Within ML-r²SCAN, SnTiHfC [Cm, monoclinic] is found to have a predicted E_gap of 0.00 eV.

Within ML-r²SCAN, La2Nb3PtSb4 [P-4m2] is found to have a predicted E_gap of 0.00 eV.